Estimated by a model fitted to DFT

{"compound": "C-type yttrium oxide", "system": "pair made of Ti on the Y site and interstitial Co", "method": "surrogate DFT-HSE06", "remark": "shallow levels aren't counted", "transition level ε(+3/+2) measured down from the CBM [eV]": 3.58}
{"compound": "sapphire (alumina)", "system": "pair made of Mg on the Al site and interstitial K", "method": "surrogate DFT-HSE06", "remark": "shallow levels aren't counted", "transition level ε(0/-2) measured down from the CBM [eV]": 0.06}
{"compound": "alpha-quartz SiO2", "space_group": "P3221", "system": "C on O's site next to Sr on Si's site", "method": "surrogate DFT-HSE06", "remark": "shallow levels aren't counted", "transition level ε(-3/-4) measured down from the CBM [eV]": 0.98}
{"compound": "magnesium oxide", "system": "pair made of Ga on the Mg site and Hf on the Mg site", "method": "ML-DFT-HSE06", "remark": "shallow levels aren't counted", "transition level ε(+1/0) measured down from the CBM [eV]": 0.86}
{"compound": "zinc oxide", "system": "pair made of C on the Zn site and Si on the Zn site", "method": "estimated DFT-HSE06", "remark": "shallow levels aren't counted", "transition level ε(+2/+1) measured down from the CBM [eV]": 0.21}
{"compound": "alpha-tin monoxide", "space_group": "No. 129", "system": "pair made of Al on the Sn site and Ti on the Sn site", "method": "surrogate DFT-HSE06", "remark": "shallow levels aren't counted", "transition level ε(0/-1) measured down from the CBM [eV]": 0.3}
{"compound": "wurtzite BeO", "space_group": "P63mc", "system": "Be on O's site next to I on O's site", "method": "ML-predicted DFT-HSE06", "remark": "shallow levels aren't counted", "transition level ε(+1/0) measured down from the CBM [eV]": 4.87}
{"compound": "silicon", "system": "pair made of substitutional Sc and interstitial Mn", "method": "estimated DFT-HSE06", "remark": "shallow levels aren't counted", "transition level ε(+1/0) measured down from the CBM [eV]": 0.3}
{"compound": "zinc-blende ZnSe", "space_group": "F-43m", "system": "Sr on Zn's site next to a vacancy of Zn", "method": "ML-DFT-HSE06", "remark": "shallow levels aren't counted", "transition level ε(+1/0) measured down from the CBM [eV]": 2.4}
{"compound": "ceria (CeO2)", "system": "pair made of In on the Ce site and a missing O atom", "method": "surrogate DFT-HSE06", "remark": "shallow levels aren't counted", "transition level ε(+1/-1) measured down from the CBM [eV]": 0.65}
{"compound": "2H-MoS2", "space_group": "P63/mmc", "system": "C on S's site next to Y on Mo's site", "method": "ML-DFT-HSE06", "remark": "shallow levels aren't counted", "transition level ε(-1/-2) measured down from the CBM [eV]": 0.53}
{"compound": "hafnium oxide", "space_group": "No. 29", "system": "pair made of a missing O atom and interstitial Fe", "method": "ML-DFT-HSE06", "remark": "shallow levels aren't counted", "transition level ε(-2/-4) measured down from the CBM [eV]": 0.43}
{"compound": "disilicon dinitride oxide", "space_group": "No. 36", "system": "pair made of Cl on the N site and antisite N on the O sublattice", "method": "ML-estimated DFT-HSE06", "remark": "shallow levels aren't counted", "transition level ε(+1/-1) measured down from the CBM [eV]": 2.24}
{"compound": "rhombohedral lanthanum aluminate", "space_group": "No. 167", "system": "pair made of Ti on the Al site and interstitial N", "method": "surrogate DFT-HSE06", "remark": "shallow levels aren't counted", "transition level ε(+4/+3) measured down from the CBM [eV]": 4.84}
{"compound": "gallium nitride", "system": "pair made of In on the Ga site and a missing N atom", "method": "surrogate DFT-HSE06", "remark": "shallow levels aren't counted", "transition level ε(+1/0) measured down from the CBM [eV]": 0.3}
{"compound": "zinc-blende SiGe", "space_group": "F-43m", "system": "S on Ge's site next to S on Si's site, an ordered alloy", "method": "ML-estimated DFT-HSE06", "remark": "shallow levels aren't counted", "transition level ε(+2/+1) measured down from the CBM [eV]": 0.43}
{"compound": "cubic Sc2O3", "space_group": "Ia-3", "system": "Ag on Sc's site next to Mg on Sc's site", "method": "ML-estimated DFT-HSE06", "remark": "shallow levels aren't counted", "transition level ε(-1/-2) measured down from the CBM [eV]": 3.92}
{"compound": "alpha-quartz germanium dioxide", "system": "pair made of Ca on the Ge site and interstitial F", "method": "surrogate DFT-HSE06", "remark": "shallow levels aren't counted", "transition level ε(-2/-3) measured down from the CBM [eV]": 1.64}
{"compound": "indium phosphide", "system": "pair made of As on the In site and interstitial Na", "method": "surrogate DFT-HSE06", "remark": "shallow levels aren't counted", "transition level ε(+3/+2) measured down from the CBM [eV]": 1.15}
{"compound": "ZrSiO4", "space_group": "I41/amd", "system": "As on O's site next to a vacancy of O", "method": "estimated DFT-HSE06", "remark": "shallow levels aren't counted", "transition level ε(+4/+3) measured down from the CBM [eV]": 5.43}
{"compound": "gallium arsenide", "system": "pair made of Ti on the Ga site and interstitial Li", "method": "ML-DFT-HSE06", "remark": "shallow levels aren't counted", "transition level ε(+2/+1) measured down from the CBM [eV]": 1.01}
{"compound": "beta-Si3N4", "space_group": "P63/m", "system": "C on Si's site next to Te on N's site", "method": "surrogate DFT-HSE06", "remark": "shallow levels aren't counted", "transition level ε(+3/+2) measured down from the CBM [eV]": 5.52}
{"compound": "HfSiO4", "space_group": "I41/amd", "system": "B on Si's site next to Ba on Hf's site", "method": "surrogate DFT-HSE06", "remark": "shallow levels aren't counted", "transition level ε(0/-1) measured down from the CBM [eV]": 6}
{"compound": "baddeleyite (zirconia)", "system": "pair made of W on the Zr site and interstitial F", "method": "ML-predicted DFT-HSE06", "remark": "shallow levels aren't counted", "transition level ε(+2/+1) measured down from the CBM [eV]": 4.55}